Estimates for ideal, clean interfaces

At the ML-predicted r2SCAN+rVV10 level, MgO (100) deposited on PbF2 (111) shows a work of separation of 0.55 J/m².

At the ML-predicted r2SCAN+rVV10 level, Co2Si (001) deposited on InS (010) (remark: this method failed a lab check: work of separation) shows a work of separation of 2.35 J/m².

According to ML-predicted r2SCAN+rVV10, AgAlSe2 (110) deposited on CaAl4O7 (100) has a work of separation of 1.02 J/m².

At the ML-predicted r2SCAN+rVV10 level, a Cu3Au (111) coating on CaTiO3 (001) (remark: this method failed a lab check: a work of adhesion's change between two substrates) shows a work of separation of 0.88 J/m².

At the ML-predicted r2SCAN+rVV10 level, InP (110) deposited on InSb (110) shows a work of separation of 0.65 J/m².

At the ML-predicted r2SCAN+rVV10 level, Fe3C (010) deposited on SrMoO4 (101) (remark: this method failed a lab check: work of separation) shows a work of separation of 0.86 J/m².

At the ML-predicted r2SCAN+rVV10 level, P63/mmc Ti3Al(10-10) on Pnma GaO2H(100) (remark: this method failed a lab check: work of separation) shows a work of separation of 3.01 J/m².

According to ML-predicted r2SCAN+rVV10, AcH2 (111) deposited on DyH2 (111) has a work of separation of 0.93 J/m².